Predictions of a model fitted to DFT (not calculations):

ML-HSE06 on a learned potential's paths gives silver hopping between interstitial positions in CuAg4PtN4O15 in P21/c, no. 14 (ion charge: 1, path: the easiest) a diffusion barrier of 0.40 eV.
ML-HSE06 on a learned potential's paths predicts that V_Mg migration in Mg6CdGe7O21 in P21/c, no. 14 (ion charge: 2, path: the easiest) has a diffusion barrier of 1.58 eV.